# Approximate values from a learned model (not calculations)

| Compound | Space group | Functional | Estimated band-gap energy [eV] |
|---|---|---|---|
| Sn₂AlPtLa | P6₃/m | ML-DFT-HSE06 | 0.0 |